ML estimates for known or invented materials (not first-principles results)

* SnZrO₃ (Pbam, orthorhombic), V(Sn) migration, ion charge: 2, path: the easiest: ML-r²SCAN on a learned potential's paths E_mig 1.9 eV
* Ta₅Ge₃ (P6₃/mcm, hexagonal), V(Ta) migration, path: the easiest: ML-r²SCAN on a learned potential's paths E_mig 2.2 eV
* Ba₃AlCo₂Pd₃ (P2₁/m, monoclinic), Pd interstitial migration, path: the easiest: ML-r²SCAN on a learned potential's paths E_mig 0.5 eV
* RhIr (I4₁/amd, tetragonal), Rh interstitial migration, path: the easiest: ML-r²SCAN on a learned potential's paths E_mig 0.5 eV
* BaZrO₃ (Pm-3m, cubic), V(O) migration, ion charge: -2, path: the easiest: ML-r²SCAN on a learned potential's paths E_mig 0.7 eV
* ZrMn₃O₈ (I4/mmm, tetragonal), V(O) migration, ion charge: -2, path: the easiest: ML-HSE06 on a learned potential's paths E_mig 1.1 eV
* TaCuAs (Pnma, orthorhombic), Cu interstitial migration, path: the easiest: ML-r²SCAN on a learned potential's paths E_mig 0.5 eV
* ordered Zr₀.₅Hf₀.₅O₂ (I-4m2, tetragonal), Zr interstitial migration, ion charge: 4, path: the easiest: ML-r²SCAN on a learned potential's paths E_mig 1.6 eV